Machine-learning estimates, not calculations

Q: What does ML-predicted r2SCAN+rVV10 give for Pm-3m YZn(110) on Fd-3m YNi2(111)?
A: The ideal work of separation is 2.65 J/m².